Calculated results with some random noise added

{"compound": "Y3Al5O12", "system": "As_int^+3, garnet", "method": "approximate r2SCAN", "kinetic barrier to long-range diffusion (along [1 1 1]) [eV]": 0.43}
{"compound": "LiTaO3", "space_group": "R3c", "system": "mobile interstitial Be, q = +2, rhombohedral", "method": "approximate r2SCAN", "energy barrier for diffusion (excluding formation) (within the (0 0 1) plane) [eV]": 0.32}
{"compound": "ZnO", "space_group": "P63mc", "system": "interstitial K diffusion, wurtzite, charge +1", "method": "approximate HSE06", "migration barrier (within the (0 0 1) plane) [eV]": 0.27}
{"compound": "BeO", "system": "Pt interstitial [0], wurtzite", "method": "approximate r2SCAN", "hopping barrier for long-range diffusion (within the (0 0 1) plane) [eV]": 1.48}